(10-1) BaSr7La16Co7MoO48 surface (space group P21/c), from the bulk band edges
functional: ML-r²SCAN+U
VBM depth below vacuum: 4.38 eV

(111) Ca3CrN3 surface (space group Cmcm), from the bulk band edges
functional: ML-r2SCAN
VBM depth below vacuum: 2.89 eV

In7Te2As5Se (space group P2), (001) surface, from the bulk band edges
functional: ML-HSE06
VBM depth below vacuum: 5.33 eV

(010) C12H20ClN5 surface (space group P-1), from the bulk band edges
functional: ML-HSE06
VBM depth below vacuum: 5.90 eV

(100) GdErO3 surface (space group Pnma), from the bulk band edges
functional: ML-r2SCAN
remark: 4f levels left out
VBM depth below vacuum: 5.83 eV

As2Te3 (arsenic telluride) (space group C2/m), (100)-oriented surface, from the bulk band edges
functional: ML-r²SCAN+rVV10
VBM depth below vacuum: 4.83 eV

(010) BaSrZnAs2 surface (space group Cmc21), from the bulk band edges
functional: ML-r²SCAN+rVV10
VBM depth below vacuum: 2.52 eV

(010) CrAs3O9 surface (space group P21/c), from the bulk band edges
functional: ML-r²SCAN+U
VBM depth below vacuum: 8.53 eV

(013) Na2UTiCO8 surface (space group Imma), from the bulk band edges
functional: ML-HSE06
VBM depth below vacuum: 7.47 eV

TiVO4 (space group C2/m), (20-1) surface, from the bulk band edges
functional: ML-HSE06
VBM depth below vacuum: 7.62 eV

(210) brownmillerite Ca2MnFeO5 surface, from the bulk band edges
functional: ML-HSE06
VBM depth below vacuum: 5.59 eV

ZnIn4P4S (space group R3m), (0001) surface, from the bulk band edges
functional: ML-HSE06
VBM depth below vacuum: 5.47 eV

(100) Zn2CrO4 surface (space group Fd-3m), from the bulk band edges
functional: ML-HSE06
VBM depth below vacuum: 6.98 eV

Ag2Se (silver selenide) (space group Pn-3m), (111)-oriented surface, from the bulk band edges
functional: ML-r2SCAN
VBM depth below vacuum: 5.79 eV

NaAlO2 (sodium aluminate) (space group P63/mmc), (0001)-oriented surface, from the bulk band edges
functional: ML-r2SCAN
VBM depth below vacuum: 2.57 eV

(110) Cs2NaAs surface (space group Cmcm), from the bulk band edges
functional: ML-r²SCAN+rVV10
VBM depth below vacuum: 1.95 eV

(201) BaIn2As2 surface (space group P21/m), from the bulk band edges
functional: ML-r²SCAN+rVV10
VBM depth below vacuum: 3.62 eV

(001) Li3SrP2 surface (space group C2/m), from the bulk band edges
functional: ML-r2SCAN
VBM depth below vacuum: 2.26 eV

(112) Ac2ZnO4 surface (space group P42/ncm), from the bulk band edges
functional: ML-r2SCAN
VBM depth below vacuum: 4.06 eV

Mg2BiSbO6 (space group P21/c), (001) surface, from the bulk band edges
functional: ML-r²SCAN+U
VBM depth below vacuum: 5.37 eV

(01-1) Hf3(AsO4)4(O2)2 surface (space group P-1), from the bulk band edges
functional: ML-r2SCAN
VBM depth below vacuum: 7.86 eV

Cu2CaSiTe4 (space group I-42m), (001) surface, from the bulk band edges
functional: ML-HSE06
VBM depth below vacuum: 5.18 eV

Li3InCl6 (space group P-31c), (0001) surface, from the bulk band edges
functional: ML-HSE06
VBM depth below vacuum: 9.08 eV

(10-10) Sc2(HAsO3)3 surface (space group P63/m), from the bulk band edges
functional: ML-HSE06
VBM depth below vacuum: 7.86 eV

CuF2 (space group Pnnm), (310) surface, from the bulk band edges
functional: ML-r2SCAN
VBM depth below vacuum: 7.44 eV

(010) ordered Mg0.5Cd0.5Se surface (space group Cm), from the bulk band edges
functional: ML-HSE06
VBM depth below vacuum: 6.60 eV

Sr3(BS3)P (space group P63/mmc), (11-24) surface, from the bulk band edges
functional: ML-HSE06
VBM depth below vacuum: 4.01 eV

Ni(VO)2(TaO4)2 (space group P21/c), (10-1) surface, from the bulk band edges
functional: ML-r²SCAN+U
VBM depth below vacuum: 6.34 eV

(110) C10H10CoN4O4 surface (space group P21/c), from the bulk band edges
functional: ML-r²SCAN+rVV10
VBM depth below vacuum: 5.18 eV

(211) ordered CdTe0.2S0.8 surface (space group I-4), from the bulk band edges
functional: ML-HSE06
VBM depth below vacuum: 6.35 eV

CsMn2Cl5 (space group I4/mcm), (001) surface, from the bulk band edges
functional: ML-HSE06
VBM depth below vacuum: 5.93 eV

(100) ordered Hf0.5Zr0.5O2 surface (space group Cmmm), from the bulk band edges
functional: ML-HSE06
VBM depth below vacuum: 8.52 eV